Estimated by a model fitted to DFT

When a complex of a magnesium-on-scandium substitution and beryllium in an interstitial position in cubic Sc₂O₃ (space group Ia3̄, cubic) is calculated with ML-estimated HSE06 hybrid DFT (remark: shallow levels aren't counted), the (2+/+) double donor level above the valence band is 0.08 eV. We ran estimated HSE06 hybrid DFT on a complex of a molybdenum-on-hafnium substitution and fluorine in an interstitial position in HfSiO₄ (space group I4₁/amd, tetragonal) (remark: shallow levels aren't counted) and found that its (+/0) donor level above the valence band is 2.98 eV. We ran ML-predicted HSE06 hybrid DFT on Se on O's site next to Sn on Al's site in θ-Al2O3 (space group C2/m) (remark: shallow levels aren't counted) and found that its (2+/+) double donor level above the valence band is 0.63 eV. We ran ML-HSE06 hybrid DFT on a complex of a sulfur-on-oxygen substitution and an antimony-on-tin substitution in rutile SnO₂ (remark: shallow levels aren't counted) and found that its (7+/5+) transition level above the valence band is 0.45 eV. When a complex of a cadmium-on-hafnium substitution and a scandium-on-hafnium substitution in m-HfO₂ is calculated with surrogate HSE06 hybrid DFT (remark: shallow levels aren't counted), the (-/3-) transition level above the valence band is 1.5 eV. When a complex of a gallium-on-oxygen substitution and a phosphorus-on-silicon substitution in quartz (SiO₂) (space group P3₂21, trigonal) is calculated with ML-HSE06 hybrid DFT (remark: shallow levels aren't counted), the (3+/2+) triple donor level above the valence band is 1.1 eV. We ran surrogate HSE06 hybrid DFT on a complex of a beryllium-on-zirconium substitution and a calcium-on-hafnium substitution in ordered Hf₀.₅Zr₀.₅O₂ (space group Pc, monoclinic) (long-range-ordered alloy) (remark: shallow levels aren't counted) and found that its (-/2-) double acceptor level above the valence band is 1.45 eV. We ran surrogate HSE06 hybrid DFT on a complex of an aluminum-on-silicon substitution and a chlorine-on-silicon substitution in 3C-SiC (remark: shallow levels aren't counted) and found that its (+/0) donor level above the valence band is 1.51 eV.